Surrogate-model predictions for materials that may not exist.

At the ML-r2SCAN+U level, samarium cobaltite perovskite (remark: 4f levels left out) shows an estimated least direct gap of 1.70 eV.

According to ML-r2SCAN+rVV10, C20H26Br6As6O4Th (P-1) has an estimated least direct gap of 2.77 eV.